Read every value below as a machine-learned estimate of what the stated method would give, not as a calculation or measurement. Some random noise has been added.

With ML-estimated r2SCAN, the interface segregation energy (referenced to the dopant inside the semiconductor, negative if the best interface site attracts it) for B substituting for Si placed at the Mg-on-Si(001) interface (remark: an idealized interface) is about -0.7 eV.
The predicted interface segregation energy for the Zr interstitial placed at the Hf (hcp)-on-Si(001) interface (remark: an idealized interface), using ML-estimated r2SCAN, is -1.0 eV.
As for a single Ag interstitial at the interface of Pb (fcc) on Si(111) (remark: an idealized interface), the interface segregation energy with ML-estimated r2SCAN comes out at -2.3 eV.
Method: ML-estimated r2SCAN; property: dopant segregation energy (best interface site relative to the semiconductor interior, negative if the interface is preferred); structure: one S atom in place of a host Si atom at the Si(001) face beneath a layer of amorphous Ga0.9Al0.1O1.5 (remark: an idealized interface; a learned potential made the glass); value: about -1.62 eV.
Checked the ML-estimated r2SCAN dopant segregation energy for Ti at an interstitial site at the interface of TaPd3 on Ge(001) (remark: an idealized interface) and got about -2.23 eV.
For a system consisting of substitutional S on the Si site at the boundary between Si(110) and a film of RhO2 (remark: an idealized interface), the ML-estimated r2SCAN solute segregation energy (energy with the dopant at its preferred interface site less that with it in the semiconductor) is about -3.6 eV.
The table lists the ML-estimated r2SCAN interface segregation energy (lowest-energy interface site minus semiconductor bulk site) for In substituting for Ge at an interface site in the IrSn/Ge(001) stack (remark: an idealized interface) as -1.0 eV.
Applied to interstitial F at the buried interface of Cr3Ga (relaxed from COD 1524415)-covered Si(111) (remark: an idealized interface), ML-estimated r2SCAN gives the interfacial segregation energy as -0.6 eV.
The ML-estimated r2SCAN interfacial segregation energy for YSi on SiGe(001) with the P-on-Si substitution at the interface (remark: an idealized interface) is -2.2 eV.
The short answer is that the ML-estimated r2SCAN interfacial segregation energy for the H_i defect where Ni2Ge (Co2Si type) meets Ge(110) (remark: an idealized interface) is -1.26 eV.
In ML-estimated r2SCAN, the segregation energy (dopant energy at the best interface site minus that inside the semiconductor) associated with a single Ru interstitial sitting between the Pd (fcc) film and the Si(110) surface (remark: an idealized interface) is -2.0 eV.
Going by ML-estimated r2SCAN, the segregation energy (dopant energy at the best interface site minus that inside the semiconductor) for the Na interstitial at an interface site in the Mo3P/Si(111) stack (remark: an idealized interface) should be about -0.8 eV.
Property: segregation energy per dopant atom; system: Zn on the Si sublattice at the interface of IrSn on Si(001) (remark: an idealized interface); ML-estimated r2SCAN value: -2.0 eV.
